Estimates for ideal, clean interfaces

At the surrogate r2SCAN+rVV10 level, cubic Pd(110) on a trigonal PtSe$_{2}$(0001) substrate shows a work of separation of 1.71 J/m².

At the surrogate r2SCAN+rVV10 level, monoclinic Ni$_{3}$Sn$_{4}$(001) on a cubic TbAs(100) substrate shows a work of separation of 1.33 J/m².

According to surrogate r2SCAN+rVV10, tetragonal CoGa$_{3}$(001) on a hexagonal CoSn(0001) substrate has a work of separation of 3.17 J/m².

According to surrogate r2SCAN+rVV10, monoclinic Ca$_{3}$WO$_{6}$(010) on a cubic AlAs(110) substrate has a work of separation of 1.86 J/m².

According to surrogate r2SCAN+rVV10, rhombohedral BiAlO$_{3}$(11$\bar{2}$0) on a monoclinic HfSe$_{3}$(001) substrate has a work of separation of 0.34 J/m².

At the surrogate r2SCAN+rVV10 level, cubic Ca(111) on a cubic LuPd(100) substrate shows a work of separation of 2.43 J/m².

According to surrogate r2SCAN+rVV10, cubic Fe$_{3}$O$_{4}$(111) on an orthorhombic Pd$_{2}$B(101) substrate has a work of separation of 2.01 J/m².

According to surrogate r2SCAN+rVV10, cubic PtIn$_{2}$(111) on a cubic Si(111) substrate (remark: this method failed a lab check: work of separation) has a work of separation of 2.07 J/m².

At the surrogate r2SCAN+rVV10 level, rhombohedral PtCoO$_{2}$(01$\bar{1}$2) on an orthorhombic Sr$_{2}$Nb$_{2}$O$_{7}$(010) substrate (remark: this method failed a lab check: work of separation) shows a work of separation of 0.81 J/m².

According to surrogate r2SCAN+rVV10, R-3c LaCuO3(11-20) on R-3m Ba3Nb2O8(0001) (remark: this method failed a lab check: work of separation) has a work of separation of 0.72 J/m².

According to surrogate r2SCAN+rVV10, tetragonal MnPd(101) on a cubic RbBr(110) substrate (remark: this method failed a lab check: work of separation) has a work of separation of 0.66 J/m².

According to surrogate r2SCAN+rVV10, Pm-3m ZrIr3(100) on Cc Ga2Se3(010) (remark: this method failed a lab check: work of separation) has a work of separation of 2.46 J/m².

At the surrogate r2SCAN+rVV10 level, P63/mmc AuSn(10-11) on Ccce AuSn4(110) shows a work of separation of 1.21 J/m².

At the surrogate r2SCAN+rVV10 level, W(100) (Im$\bar{3}$m) on a cubic ZnS(110) substrate (remark: this method failed a lab check: work of separation) shows a work of separation of 2.46 J/m².

According to surrogate r2SCAN+rVV10, hexagonal Ti$_{2}$AlN(0001) on a TiO$_{2}$(101) (P4$_{2}$/mnm) substrate (remark: this method failed a lab check: work of separation) has a work of separation of 3.61 J/m².

At the surrogate r2SCAN+rVV10 level, orthorhombic Co$_{2}$Si(001) on a tetragonal Nb$_{5}$Te$_{4}$(110) substrate shows a work of separation of 1.79 J/m².

At the surrogate r2SCAN+rVV10 level, cubic CsAu(110) on an orthorhombic SrSnO$_{3}$(010) substrate shows a work of separation of 0.98 J/m².

At the surrogate r2SCAN+rVV10 level, orthorhombic RuAl$_{2}$(001) on a trigonal Sm$_{2}$O$_{2}$S(0001) substrate shows a work of separation of 1.35 J/m².

At the surrogate r2SCAN+rVV10 level, P6/mmm YSi2(10-11) on Cmcm ScGe(010) shows a work of separation of 1.69 J/m².

At the surrogate r2SCAN+rVV10 level, hexagonal Zn(0001) on a cubic Fe$_{4}$N(111) substrate shows a work of separation of 3.4 J/m².

According to surrogate r2SCAN+rVV10, TiSi$_{2}$(111) (Fddd) on a hexagonal Si$_{3}$N$_{4}$(10$\bar{1}$0) substrate (remark: this method failed a lab check: work of separation) has a work of separation of 2.11 J/m².

According to surrogate r2SCAN+rVV10, rhombohedral Bi$_{2}$Te$_{3}$(0001) on a rhombohedral Sb$_{2}$Te$_{2}$Se(0001) substrate has a work of separation of 0.31 J/m².

According to surrogate r2SCAN+rVV10, R-3m LiPb(01-12) on Fd-3m YPt2(110) has a work of separation of 2.02 J/m².

At the surrogate r2SCAN+rVV10 level, cubic Co$_{2}$MnSi(110) on a tetragonal BaTiO$_{3}$(100) substrate (remark: this method failed a lab check: work of separation) shows a work of separation of 1.44 J/m².